ML-DFT-r2SCAN predicts that manganese aluminum tungsten carbide (Mn4Al4W4C11) (P3m1) has an energy of formation of -0.08 eV per atom.

ML-DFT-r2SCAN predicts that lanthanum beryllium aluminum sulfide (La3BeAlS7) (P6_3) has an energy of formation of -2.04 eV per atom.

ML-DFT-r2SCAN gives the Ba-Mg-Co-Sn compound BaMg3Co8Sn5 (P4/mmm) an energy of formation of -0.04 eV per atom.

ML-DFT-r2SCAN gives copper iron sulfide (Cu2FeS3) (Imm2) an energy of formation of -0.42 eV per atom.